README: all listed values are machine-learned estimates of what the stated method would give and should not be cited as calculations or measurements. Some random noise has been added.

In this work, the dopant segregation energy (positive if the dopant prefers the semiconductor interior to every interface site) for the Mo3Ga/Si(111) interface with a substitutional Zn atom (remark: an idealized interface) at the estimated r2SCAN level is -1.5 eV.
The estimated HSE06 result for the full dissociation energy (cost of separating the cluster into a vacancy and individual dopants, all neutral) of a single SeAl2V defect in Si (Fd-3m) is about 5.1 eV.
For the complex binding energy (sum of the two neutral formation energies minus that of the neutral pair) of the nearest-neighbour configuration of Ti substituting for Ga and the B_Ga substitutional defect in GaAs (F-43m), estimated HSE06 yields 0.58 eV.
For the neutral-state binding energy of silicon with Ag at an interstitial site sitting right next to substitutional B, estimated HSE06 yields 1.0 eV.
When C substituting for Si at the plane of contact between HfGe2 (C49) and Si(001) (remark: an idealized interface) is treated with estimated r2SCAN, the solute segregation energy (energy with the dopant at its preferred interface site less that with it in the semiconductor) is -0.2 eV.
The table lists the estimated HSE06 defect-defect binding energy for the nearest-neighbour configuration of Pd at an interstitial site and Al on the Ti sublattice in TiO2 (P42/mnm) (remark: all defects neutral) as about 3.65 eV.
For the Mo(110)/Na2O(111) (antifluorite structure) junction incorporating 3.8 atoms of Mg per square nanometre (remark: not checked against measurements), the work of separation expected from estimated r2SCAN is 1.4 J/m².
The entry for substitutional Ta on the Si site paired with one Mo atom in place of a host Si atom at nearest-neighbour distance in Si records the estimated HSE06 pair binding energy (energy of the isolated neutral defects minus that of the neutral pair) as 3.1 eV.
The estimated HSE06 pair binding energy (neutral charge states, negative if unbound) for the 1NN complex of Pd at a site normally held by Zn with Se occupying one O site in ZnO (P63mc) is 1.1 eV.
In estimated r2SCAN, the film-substrate work of separation (including relaxation, with the impurity remaining on the surface where it is more stable) associated with Ti(0001) on bismite-type Bi2O3(-101) with Mg at an areal density of 5.0 nm^-2 trapped beneath the film (remark: not checked against measurements) is 4.61 J/m².
Checked the estimated r2SCAN separation energy per unit area (after relaxation, impurity kept on the side that minimizes the energy) for the Au(111)/scheelite-type SrMoO4(001) boundary decorated with C impurities at 1.2e15 cm⁻² (remark: not checked against measurements) and got 0.1 J/m².
Next is a defect pair in SiGe with the Br-on-Si substitution next to Mn on the Ge sublattice, where estimated HSE06 puts the binding energy (neutral pair relative to its separate neutral parts, positive if bound) at 2.2 eV.
The table lists the estimated HSE06 pair stabilization energy (energy saved by combining two neutral defects into a neutral complex) for substitutional Ag on the Ge site and an interstitial Fe atom in adjacent positions in the germanium lattice as about 1.6 eV.
For the Nb(110)/HfO2(-111) (baddeleyite structure) stack with 5.7 Cr atoms per square nanometre between the layers (remark: this method failed a lab check: a work of adhesion's change between two substrates), the relaxed interfacial work of separation expected from estimated r2SCAN+rVV10 is 1.6 J/m².
The estimated HSE06 total binding energy for a single N2Sn2V defect in germanium (remark: all defects neutral) is about 4.42 eV.
The estimated HSE06 number for the pair binding strength (energy by which the neutral pair lies below its separate neutral constituents) of CeO2 (Fm-3m) containing a vacancy left by a missing O atom and Bi on the Ce sublattice as nearest neighbours is 0.8 eV.
Density functional theory with estimated HSE06 puts the pair binding energy for the 1NN complex of the S_i defect with the Mn-on-Si substitution in SiGe (F-43m) (remark: all defects neutral) at about 1.4 eV.
